These calculated values have been blurred a little, so none is exact

α-Al2O3, C on O's site next to Hf on Al's site
functional: approximate HSE06
ε(+2/+1) referenced to the valence band edge: 2.8 eV

baddeleyite-type HfO2, nearest-neighbor pair of a Zr atom occupying a Hf site and Sc substituting for Hf
functional: approximate HSE06
binding energy of the 0 complex: -0.35 eV